Neural-network predictions (not first-principles results)

Task: estimate the ML-r2SCAN+rVV10 result for RbNaAgBi (P21/m).
Answer: CBM effective mass 0.213 m0

Task: estimate the ML-r2SCAN+rVV10 result for TlScSe2 (P63/mmc).
Answer: estimated bandgap energy 0.71 eV

Q: What does ML-HSE give for LiAl3Sb2Se2 (P-4m2)?
A: The estimated bandgap energy is 1.81 eV.

Task: estimate the ML-r²SCAN result for Au3Zn deposited on ZnO (000-1).
Answer: interface energy per unit area 0.75 J/m2